Task: estimate the ML model of a dielectric-dependent hybrid + SOC result for PbSnxTi1−xO3 (x = 0.5)/SrGeO3 grown on SrTiO3(001) (remark: this method failed a lab check).
Answer: conduction band offset Ec(SrGeO3) − Ec(PbSn0.5Ti0.5O3) -1.79 eV

Q: What does an ML model of a dielectric-dependent hybrid + SOC give for SrTiO3/AgNbxSb1−xO3 (x = 0.25) grown on SrTiO3(001) (remark: this method failed a lab check)?
A: The conduction band offset Ec(AgNb0.25Sb0.75O3) − Ec(SrTiO3) is -1.03 eV.

Task: estimate the ML model of a dielectric-dependent hybrid + SOC result for β-Ga2O3/β-(AlxIn1−x)2O3 (x = 0.75) grown on β-Al0.25In0.25Ga1.5O3(010) (remark: this method failed a lab check).
Answer: conduction band offset Ec(β-Al1.5In0.5O3) − Ec(β-Ga2O3) 0.84 eV

Q: What does an ML model of a dielectric-dependent hybrid + SOC give for β-Al0.5Ga1.5O3/β-Al0.5In0.5GaO3 on β-In0.25Ga1.75O3(010) (remark: this method failed a lab check)?
A: The conduction band offset Ec(β-Al0.5In0.5GaO3) − Ec(β-Al0.5Ga1.5O3) is -0.48 eV.

Task: estimate the ML model of a dielectric-dependent hybrid + SOC result for BaSnO3/YxBi1−xScO3 (x = 0.5) grown on AgNbO3(001) (remark: this method failed a lab check).
Answer: conduction band offset Ec(Y0.5Bi0.5ScO3) − Ec(BaSnO3) 2.28 eV

Q: What does an ML model of a dielectric-dependent hybrid + SOC give for KTaO3/SrSnO3 grown on AgTa0.25Nb0.75O3(001) (remark: this method failed a lab check)?
A: The conduction band offset Ec(SrSnO3) − Ec(KTaO3) is 0.40 eV.

Q: What does an ML model of a dielectric-dependent hybrid + SOC give for β-Ga2O3/β-Al1.5Ga0.5O3 on β-AlIn0.25Ga0.75O3(−201) (remark: this method failed a lab check)?
A: The conduction band offset Ec(β-Al1.5Ga0.5O3) − Ec(β-Ga2O3) is 1.22 eV.

Q: What does an ML model of a dielectric-dependent hybrid + SOC give for β-Al0.25In0.25Ga1.5O3/β-(AlxIn1−x)2O3 (x = 0.75) grown on β-Ga2O3(001) (remark: this method failed a lab check)?
A: The conduction band offset Ec(β-Al1.5In0.5O3) − Ec(β-Al0.25In0.25Ga1.5O3) is 0.78 eV.

Q: What does an ML model of a dielectric-dependent hybrid + SOC give for β-InScO3/β-Al1.25In0.25Ga0.5O3 grown on β-Al1.25Ga0.75O3(001) (remark: this method failed a lab check)?
A: The conduction band offset Ec(β-Al1.25In0.25Ga0.5O3) − Ec(β-InScO3) is 0.38 eV.

Task: estimate the ML model of a dielectric-dependent hybrid + SOC result for KTaxNb1−xO3 (x = 0.75)/BiInO3 grown on SrTiO3(001) (remark: this method failed a lab check).
Answer: conduction band offset Ec(BiInO3) − Ec(KTa0.75Nb0.25O3) 1.00 eV

Q: What does an ML model of a dielectric-dependent hybrid + SOC give for Ba0.5Pb0.5Ti0.75Ge0.25O3/CaSnO3 grown on GdScO3(001) (remark: this method failed a lab check)?
A: The conduction band offset Ec(CaSnO3) − Ec(Ba0.5Pb0.5Ti0.75Ge0.25O3) is 0.69 eV.

Q: What does an ML model of a dielectric-dependent hybrid + SOC give for AgTaxNb1−xO3 (x = 0.25)/NaTaO3 grown on KTaO3(001) (remark: this method failed a lab check)?
A: The conduction band offset Ec(NaTaO3) − Ec(AgTa0.25Nb0.75O3) is 0.82 eV.